Neural-network predictions (not first-principles results).

ML-DFT-HSE06 run on V3InGe2O8 (space group P-1) finished: estimated band-gap energy = 1.7 eV
ML-GW (G0W0@r2SCAN) run on PtRaH3 (space group I4/mmm) finished: estimated band-gap energy = 2.0 eV
ML-DFT-HSE06 run on Ba7Mg8PoBi7Au7 (space group F-43m) finished: estimated band-gap energy = 0.4 eV
ML-DFT-HSE06 run on Na3Zn2AuO6 (space group C2/m) finished: estimated band-gap energy = 3.2 eV
ML-DFT-HSE06 run on In5AgSe8 (space group F-43m) finished: estimated band-gap energy = 0.3 eV
ML-DFT-HSE06 run on ordered CdTe0.25Se0.75 (space group Pmm2) finished: estimated band-gap energy = 1.2 eV
ML-DFT-HSE06 run on Ag2NbSeI4Cl2O (space group P-1) finished: estimated band-gap energy = 1.1 eV
ML-DFT-HSE06 run on Na3HgAs2Pt2N12 (space group R3) finished: estimated band-gap energy = 0.2 eV